Crystal & Symmetry & Case & Method & Remark & Result \\
\hline
film of InTe(110) on Gd₂Ti₂O₇(110) & - & - & ML-r2SCAN+rVV10 with HSE06 band edges & this method failed a lab check; 4f levels left out & electron barrier 0.89 eV \\
film of Au(111) on AgI(111)B & - & - & ML-r2SCAN+rVV10 with HSE06 band edges & this method failed a lab check & electron barrier 1.33 eV \\
Ga9H16AlNS & Cc & - & ML-r2SCAN+rVV10 & - & hole mass 3.8 m_e \\
CaPdAuSc2 & P4/nmm & - & ML-DFT-r2SCAN & - & plasma frequency 3.05 eV \\
NaSi3As3 & Cmc21 & - & ML-r2SCAN+rVV10 & - & hole mass 0.82 m_e \\
MgLa & Pm-3m & V(Mg)⁰, at the Mg-rich extreme & ML-DFT-r2SCAN & - & formation energy 1.26 eV \\
(1 1 1) InIr₂Sn surface & P4/mmm & - & ML-DFT-r2SCAN & - & work function 4.67 eV \\
junction between Hg₀.₆₈₇₅Mg₀.₃₁₂₅Se and Zn₀.₃₇₅Mg₀.₆₂₅Te on a (110) AlSb substrate & - & - & ML-HSE06 + SOC & this method failed a lab check & electron barrier from the first layer into the second 1.72 eV \\
Mn2O3 & C2 & - & ML-r2SCAN, quasi-harmonic to first order & - & mean linear thermal expansion at 300 K by r2SCAN 7.6 10⁻⁶/K \\
VBiCa₂O₆ & Cmc2₁ & - & ML-DFT-HSE06 & - & electronic permittivity 3.68 \\
Sb₈Se₉O₃ & P-1 & - & ML-r2SCAN and r2SCAN+rVV10 & - & electronic permittivity 11.2 \\
a-ZrO₂ covered by Cd₃Bi, with 4.5 O/nm² at the interface & - & - & ML-DFT-r2SCAN & a learned potential made the glass; this method failed a lab check & effective work function 4.73 eV \\
(1 1 1) Ru₃ZrC surface & Pm-3m & - & ML-r2SCAN+rVV10 & - & work function 5.02 eV \\
CoHoO₃ & P-1 & - & ML-PBEsol+U & - & static dielectric constant 20.6 \\
a-Al₂O₃ covered by ZrCu & - & - & ML-DFT-r2SCAN & a learned potential made the glass; this method failed a lab check & effective work function 3.75 eV \\
NbC(100)–1L-ZrSe₃ interface & - & - & ML-r2SCAN+rVV10 & - & unrelaxed work of separation 1.17 J/m² \\
(1 1 0) VRu₂Ge surface & P4/mmm & - & ML-DFT-r2SCAN & - & surface energy 1.88 J/m² \\
(1 0 1) SiSe₂ surface & I4₁/acd & - & ML-r2SCAN+rVV10 & - & ionization potential 5.83 eV \\
GaSb & P6₃mc & W(Sb), Δμ at the growth limit of lowest defect ΔHf & ML-r2SCAN+rVV10 with HSE06 band edges & further charges may be stable & formation energy with Fermi level in mid gap 3.01 eV \\
Sr2RhTaO6 & Fm-3m & - & ML-DFT-r2SCAN & - & bulk modulus 193 GPa \\
SmSO₅H & P2₁/c & absolute temperature 300 K & ML-DFT-r2SCAN & - & isotopically pure lattice thermal conductivity 2.36 W/(m K) \\
(1 0 -1) Sn₂Mg₂SbP₃ surface & C2 & from the bulk band edges & ML-r2SCAN+rVV10 & - & ionization potential 5.33 eV \\
InAlAs₂(001)–TiIr₃ interface & - & - & ML-DFT-r2SCAN & - & interface energy 0.87 J/m² \\
In(101)/YVO₄(110) junction & - & - & ML-r2SCAN+rVV10 & this method failed a lab check & work of separation 0.44 J/m² \\